A fitted model's guesses:

ML-r2SCAN run on sodium beryllium silicide NaBeSi (P63/mmc), (10-11)-oriented surface finished: work function = 3.11 eV
ML-r2SCAN run on non-crystalline lanthanum silicon titanium zirconium oxide (Si/(La+Si+Ti+Zr) = 0.27, Ti/(La+Si+Ti+Zr) = 0.24, Zr/(La+Si+Ti+Zr) = 0.21) (remark: a learned potential made the glass) finished: static dielectric constant = 17.8
ML-r2SCAN run on cesium lithium rhodium fluoride CsLiRhF6 (P312), T = 300 K finished: isotopically pure lattice thermal conductivity = 0.99 W/(m K)
ML-RPBE run on La2RhGa8 (P4/mmm), (114) surface finished: adsorption energy of H by RPBE = -0.06 eV
ML-r2SCAN run on non-crystalline TiSiON (19.5 at.% Ti, 18 at.% Si, 37.5 at.% O and 25 at.% N) (remark: a learned potential made the glass) finished: formation energy = -2.14 eV/atom
ML-r2SCAN run on NaSr2Co7 intermetallic (P21/m) finished: bulk modulus = 48.3 GPa
ML-GW (G0W0@r2SCAN) run on CsTh3VIn6PbSe13 (P2/m) finished: estimated band gap = 1.28 eV
ML-r2SCAN run on Y2Si3 (Pnma) finished: plasma frequency = 2.50 eV
ML-r2SCAN and r2SCAN+rVV10 run on Zn3Te2Cl2 (I213) finished: static dielectric constant = 9.3
ML-r2SCAN+rVV10 run on Rb3SbS3(210) slab (P213), from the bulk band edges finished: ionization potential = 4.18 eV
ML-r2SCAN+rVV10 run on TlTe6Pt5S4 (P-1) finished: shear modulus = 16.8 GPa
ML-r2SCAN+U run on potassium plutonium vanadium oxide KPuV2O8 (C2/m) finished: shear modulus = 20.9 GPa
ML-r2SCAN+rVV10 with HSE06 band edges run on 1L-SnO supported on AuAl2 (111) (remark: this method failed a lab check) finished: electron barrier = 1.62 eV
ML-DD-RSH-CAM run on GeSi2As3 (C2/m), C on As's site (remark: further charges may be stable) finished: transition level above valence band (0/-1) = 0.21 eV
ML-r2SCANh run on Ga8Zn2SrBaO16 (Imm2) (remark: without LO-TO splitting) finished: highest zone-center phonon frequency = 809 cm⁻¹
ML-HSE06 run on Hg2GeO4 (Fddd), F on O's site (remark: further charges may be stable) finished: transition level above valence band (+1/0) = 2.31 eV
ML-r2SCAN+rVV10 with HSE06 band edges run on 1L-WSSe (S side down) supported on ZrSiTe (remark: this method failed a lab check) finished: electron barrier = 0.94 eV
ML-r2SCAN+rVV10 with HSE06 band edges run on P-4m2 Ga2AsP(001) [zincblende (100)] on R-3m RbLuS2(0001) finished: valence offset (film less substrate) = -0.21 eV
ML-HSE06 run on CrTa2TiSr2Se12 (P3) finished: static dielectric constant = 22.0
ML-r2SCAN run on YPdSi (Pnma), (101) surface finished: surface energy = 1.20 J/m²
ML-r2SCAN run on Mg17Cl12 (I-43m), (100) surface finished: work function = 3.45 eV
ML-r2SCAN+rVV10 run on Ta3SbSe6 (P6322) finished: formation energy = -0.78 eV per atom
ML-r2SCAN with HSE06 band edges run on Bi2P4O13 (C2/c), Sn replacing Bi (remark: further charges may be stable) finished: transition level above valence band (+1/0) = 2.51 eV
ML-r2SCAN with HSE06 band edges run on Ta3Sb on AlGaN2(10-10) (remark: this method failed a lab check) finished: electron barrier = 1.63 eV
ML-r2SCAN+rVV10 with HSE06 band edges run on SiP2 (Pbam), O replacing P (remark: further charges may be stable) finished: transition level above valence band (+1/0) = 0.98 eV
ML-r2SCAN with HSE06's shift run on non-crystalline lanthanum hafnium niobium oxide (Hf/(La+Hf+Nb) = 0.33, Nb/(La+Hf+Nb) = 0.14) (remark: a learned potential made the glass; this method failed a lab check) finished: estimated Tauc gap = 4.75 eV
ML-r2SCAN run on titanium niobium copper germanide TiNbCu2Ge4 (P4mm) finished: plasma frequency = 2.67 eV
ML-r2SCAN+rVV10 run on 1L-BiOBr supported on Ti (10-11) finished: unrelaxed work of separation = 2.18 J/m²
ML-r2SCAN+rVV10 run on amorphous S54Zn46 oxide (remark: a learned potential made the glass) finished: Young's modulus = 50.1 GPa
ML-HSE06 run on Zr7GeMo16O64 (C2/m) finished: formation energy = -2.32 eV per atom
ML-r2SCAN run on amorphous Cu44In29Si27 oxide (remark: a learned potential made the glass) finished: static dielectric constant = 10.9
ML-r2SCAN run on Al6ScMgHfBa2 (Pmm2) finished: formation energy = -0.27 eV per atom